We used a machine-learned model to estimate what the named method would give for every value below; these are not calculations or measurements. Some random noise has been added.

At the surrogate HSE06 hybrid DFT level, the attachment energy (one extra neutral interstitial joining a neutral cluster, positive if bound) for a single BeV defect in Si after capturing interstitial Nb is 2.75 eV.
Surrogate HSE06 hybrid DFT | the chlorine–copper complex (Cl_i–Cu_i) in diamond cubic silicon | Eb (neutral defects, isolated defects minus complex) | about -0.3 eV
Based on surrogate HSE06 hybrid DFT, the stepwise interstitial binding energy for the W interstitial trapped by the vacancy-dopant cluster MgV in diamond-cubic Ge (Fd-3m) (remark: all defects neutral) is estimated at 2.9 eV.
Method: surrogate HSE06 hybrid DFT; property: complex binding energy (neutral pair from neutral constituents, isolated defects minus complex); structure: the B interstitial next to a Cd atom occupying a Ge lattice site in zincblende Si₀.₅Ge₀.₅ (F-43m, no. 216, compositionally ordered alloy); value: 1.6 eV.
Using surrogate HSE06 hybrid DFT, we find that the total binding energy (fully separated minus clustered, neutral charge states throughout) for a vacancy with three As on neighbouring lattice sites in Ge is 4.6 eV.
This section concerns Co replacing Ge paired with a Sc interstitial defect (Co(Ge)–Scᵢ) in zinc-blende SiGe (alloy with ordered site occupancy), whose association energy (energy cost of separating the pair) for neutral pair from neutral constituents in surrogate HSE06 hybrid DFT is 2.80 eV.
When the Oᵢ–Pd_Ge center in germanium (Ge) is treated with surrogate HSE06 hybrid DFT, the complex binding energy (isolated defects minus complex) for neutral defects is 0.28 eV.
In this work, the neutral-interstitial binding energy for an interstitial Nb atom held at a cluster of three N substituted next to a vacancy in Si at the surrogate HSE06 hybrid DFT level is 2.1 eV.
Note that the surrogate HSE06 hybrid DFT full dissociation energy (cost of separating the cluster into a vacancy and individual dopants, all neutral) for a vacant site bordered by two Sb and one N in substitutional positions in diamond cubic silicon is 5.5 eV.
[surrogate HSE06 hybrid DFT] The full dissociation energy (cost of separating the cluster into a vacancy and individual dopants, all neutral) for the N2GaV complex in silicon-I is 6.4 eV.
In surrogate HSE06 hybrid DFT, the pair binding energy (neutral defects, energy released on pairing) associated with the (Sr_Ge + Hf_i) complex in Ge is about 2.60 eV.
